| Compound | Symmetry | Method | Effective mass of a hole (m*$_h$) [m0] |
|---|---|---|---|
| monoclinic Cl4 Co1 Cs1 Tl1 | P2$_1$/m, No. 11 | ML-r2SCAN+U+rVV10 | 4.4 |